Machine-learning estimates, not calculations

Ag on Cd's site next to Ag on Cd's site in zinc-blende CdTe was studied in estimated HSE06, where its binding energy (positive if they attract) (Fermi level at the valence band's top) equals 0.17 eV. Within estimated HSE06, the first-neighbour pair formed by N on the O sublattice and one B atom in place of a host Ge atom in tetragonal GeO2 is found to have a binding energy of the +2 complex of 3.16 eV. The 1NN complex of substitutional Zn on the Al site with Nb at a site normally held by Al in 2H-AlN was studied in surrogate HSE06 (remark: shallow levels aren't counted), where its transition level above valence band (+1/0) equals 3.51 eV. The O monovacancy and Lu occupying one Ga site side by side in beta-Ga2O3 (C2/m) was studied in ML-estimated HSE06, where its E_B (neutral) equals -0.11 eV. Within ML-HSE06, the Ga_N-S_N pair in cubic BN is found to have an energy gain upon Ga_N(-2) + S_N(+1) → Ga_N–S_N(-1) of 1.33 eV. Within surrogate r2SCAN, interstitial molybdenum diffusion in ZnS (F-43m) (zinc-blende, charge +1) is found to have a migration barrier of 0.95 eV. The 1NN complex of the Ge_Ga substitutional defect with Co at an interstitial site in wurtzite GaN (P63mc) was studied in ML-predicted HSE06, where its association energy for Ge_Ga(+1) + Co_i(+1) → Ge_Ga–Co_i(+2) equals -0.54 eV. Within ML-estimated HSE06, Mg on In's site next to Re on Zn's site in InGaZnO4 (P2/m) (an ordered alloy) is found to have a binding energy of the neutral pair of 2.86 eV.